These calculated values have been blurred a little, so none is exact.

For Se in place of As at the interface of Al0.25Ga0.75As on GaAs(001) (1.56×10¹⁴ per cm²), the impurity segregation energy (interface minus bulk GaAs) at the approximate r2SCAN level of theory is about -0.05 eV.
Next is C2/c Li3TaO4(001) on P63/mmc MgMoN2(10-12), where approximate r2SCAN+rVV10 puts the separation work at about 1.9 J m-2.
For the hole barrier from Si0.5Ge0.5 into Si of the Si0.5Ge0.5/Si(111) interface (remark: the alloy is an ordered stand-in), approximate r2SCAN yields 0.47 eV.
The predicted E(interstitial in In0.25Ga0.75As bulk) − E(main interface site) for In0.25Ga0.75As on GaAs(001) with Cl incorporated interstitially at the interface (1.56×10¹⁴ per cm²), using approximate HSE06, is 0.0 eV.
With the approximate r2SCAN functional, the band offset shift (In0.25Ga0.75As − GaAs) for a substitutional Al impurity (Ga or In site) at the In0.25Ga0.75As/GaAs(001) interface (1.56×10¹⁴ per cm²) works out to 0.0 eV.
The approximate r2SCAN functional places the grain boundary segregation energy for the lowest-energy site for gold containing dissolved indium at 550 kelvin at -0.1 eV.
In the approximate r2SCAN description of Te in place of As or P at the interface of In0.5Ga0.5P on GaAs(001) (0.78×10¹⁴ per cm²), the impurity segregation energy (interface minus bulk GaAs) is 0.0 eV.
Within the approximate r2SCAN approximation, the metastable (+/2+) thermodynamic transition level above the valence band edge for the Zr_Si-V_O complex in α-quartz silica (#154) (remark: Zr_Si–v_O(+2) may not be converged) takes the value about 3.1 eV.
